# Machine-learning estimates for materials that may not exist (not calculations)

[ML-r2SCAN+U] Ba3Mn2HfO9 (P63/mmc, No. 194), neutral O monovacancy, under oxygen-rich conditions: formation energy = 3.80 eV
[ML-r²SCAN] Ca2OBr2 (Pnma, No. 62): conduction-band effective mass = 0.47 m_e
[ML-r2SCAN+U] Mg3Cr2Si3O12 garnet: shear modulus = 80 GPa
[ML-HSE] LiH2As3O9 (P21/c): estimated bandgap energy = 5.22 eV
[ML-r2SCAN+rVV10] Hf2AgC3N5O2 (Pbca, No. 61): shear modulus = 23.5 GPa
[ML-r²SCAN] Sr2ZnAsP (P21/m): estimated bandgap energy = 0.98 eV
[ML-HSE06+SOC] In0.3125Al0.6875As0.6875P0.3125/Hg0.1875Cd0.0625Mg0.75Se heterostructure on InP(001) (remark: this method failed a lab check): band offset VBM(In0.3125Al0.6875As0.6875P0.3125) − VBM(Hg0.1875Cd0.0625Mg0.75Se) = 0.93 eV
[ML-r²SCAN] Th2IrCd (Cmcm): bulk elastic modulus = 87 GPa
[ML-optB86b-vdW] As5Te6 (R-3m, No. 166): formation energy from the elements = 0.08 eV per atom
[ML-r2SCAN+U+rVV10] FeBiO2Cl (P1, No. 1): conduction-band effective mass = 0.72 m_e
[ML-r²SCAN] Rb3InSe3 (C2/m), at 300 K: lattice thermal conductivity κl in the absence of isotopic disorder = 0.40 W/(m·K)
[ML-r²SCAN] ReZr on amorphous HfO2 (remark: a learned potential made the glass; this method failed a lab check): eWF = 3.54 eV
[ML-r²SCAN] Th2AlGeSb2 (Cmcm, No. 63): electrical resistivity at 300 K = 37.0 μΩ cm
[ML-r2SCAN+rVV10] Sr (111) on BN (110) (zinc blende structure) (remark: this method failed a lab check): separation work = 0.98 J/m2
[ML-r²SCAN] Ra2Ac2O5 (P-31c, No. 163): static dielectric constant = 27.0
[ML-r²SCAN] Na2HgS2(011) surface (Pbca, No. 61), from the bulk band edges: ionisation energy = 4.87 eV
[ML-r2SCAN+rVV10 with HSE06 band edges] Na3As (P63/mmc, No. 194), Na-site Ca (remark: further charges may be stable): transition level ε(−/0) measured from the VBM = 1.25 eV
[ML-r2SCAN+rVV10 with HSE06 band edges] W (110) on LaAlO3 (10−14) (rhombohedral perovskite type): electron injection barrier = 1.35 eV
[ML-r²SCAN] Ag2VO2(SbO4) (Pmn21, No. 31), interchange of one Sb atom and one V atom, charge: 0: ΔE for site exchange of a nearby atom pair = 1.20 eV
[ML-r²SCAN] a-SiO2/(Ag,Sr)Ox/a-HfO2 (Ag:Sr = 50:50 in the interlayer) (remark: a learned potential made the glass; this method failed a lab check; the HfO2 is largely crystalline): threshold-voltage change (ΔVTH) = -1.169 V
[an ML model of a learned potential] Si-Mg-Al-O glass (cation ratio Si:Mg:Al = 45:39:16): mass density = 2.60 g cm⁻³
[ML-r²SCAN] Sc4VCo2GeN8 (P4mm, No. 99): electrical resistivity at 300 K = 47 μΩ cm
[ML-HSE06+SOC] In0.125Al0.8125Ga0.0625Sb/In0.375Al0.625As0.375Sb0.625 heterostructure on GaSb(001) (remark: this method failed a lab check): band offset VBM(In0.125Al0.8125Ga0.0625Sb) − VBM(In0.375Al0.625As0.375Sb0.625) = 0.15 eV
[ML-r²SCAN] Pt3Hg2Si (P6/mmm, No. 191): bulk elastic modulus = 151 GPa